Surrogate-model predictions

| Formula | Space group | System | Method | Remark | ε(-1/-3) − Ev [eV] |
|---|---|---|---|---|---|
| rhombohedral LaAlO3 | R-3c | Li on La's site next to Sn on La's site | ML-estimated DFT-HSE06 | shallow levels aren't counted | 4.06 |